# Values estimated by a neural network for known or invented materials (not simulated directly)

When InSbSiO6 in P312 (temperature: 300) is calculated with ML-r2SCAN, the mean lattice thermal conductivity with one isotope of each element at 300 K by the Boltzmann equation in r2SCAN is 19 W/(m K).
When Cs3TeSe3 in No. 148 (T = 300 K) is calculated with ML-r2SCAN+rVV10, the isotopically pure lattice thermal conductivity is 0.3 W/(m K).
When C13H10N2O3 in No. 2 is calculated with ML-r2SCAN, the mean lattice thermal conductivity with one isotope of each element at 300 K by the Boltzmann equation in r2SCAN is 1.7 W/(m K).
We ran ML-r2SCAN+rVV10 on Mg4MnVBr12 in No. 122 (T = 300 K) and found that its isotopically pure lattice thermal conductivity is 1.3 W/(m K).
We ran ML-r2SCAN+rVV10 on Ba2Y3LuS2O6 in No. 62 (T = 300 K) and found that its isotopically pure lattice thermal conductivity is 4 W/(m K).
We ran ML-r2SCAN+rVV10 on Ga5Sb3Te3 in No. 25 (T = 300 K) and found that its isotopically pure lattice thermal conductivity is 6 W/(m K).
We ran ML-r2SCAN on LiBeAsO4 in R3 (at 300 K) and found that its isotopically pure lattice thermal conductivity is 15 W/(m K).
When Cu6TaNbTe8 in No. 115 (T = 300 K) is calculated with ML-r2SCAN+rVV10, the isotopically pure lattice thermal conductivity is 5 W/(m K).
When MgB2Mo3O13 in No. 1 (T = 300 K) is calculated with ML-r2SCAN, the isotopically pure lattice thermal conductivity is 2.6 W/(m K).
We ran ML-r2SCAN+rVV10 on Cd4TeSeS2 in No. 122 (T = 300 K) and found that its isotopically pure lattice thermal conductivity is 4 W/(m K).
We ran ML-r2SCAN+rVV10 on K3NaP4S12 in No. 11 and found that its mean lattice thermal conductivity with one isotope of each element at 300 K by the Boltzmann equation in r2SCAN is 0.4 W/(m K).
We ran ML-r2SCAN on Sr2CaWO6 in No. 44 and found that its mean lattice thermal conductivity with one isotope of each element at 300 K by the Boltzmann equation in r2SCAN is 2.1 W/(m K).
When CeHf7O16 in No. 225 (T = 300 K) is calculated with ML-r2SCAN, the isotopically pure lattice thermal conductivity is 6 W/(m K).
When Li2Lu2Al2Se4S3 in P21/c (temperature: 300) is calculated with ML-r2SCAN+rVV10, the mean lattice thermal conductivity with one isotope of each element at 300 K by the Boltzmann equation in r2SCAN is 2.7 W/(m K).
When K4Zr6Ge3O20 in P-43m (at 300 K) is calculated with ML-r2SCAN, the isotopically pure lattice thermal conductivity is 3 W/(m K).
We ran ML-r2SCAN+rVV10 on BS in No. 194 and found that its mean lattice thermal conductivity with one isotope of each element at 300 K by the Boltzmann equation in r2SCAN is 188 W/(m K).